Estimates for ideal, clean interfaces

Calculations on hexagonal Pm (0001)/palmierite-type Ba3P2O8 (0001) with ML-estimated r²SCAN+rVV10 (remark: this method failed a lab check: work of separation) yield a work per unit area to separate the interface into two free surfaces of 0.71 J/m².

With ML-estimated r²SCAN+rVV10, we obtain for tetragonal TaO2 (101)/CaCu5-type YCo5 (10-10) a work per unit area to separate the interface into two free surfaces of 2.7 J/m².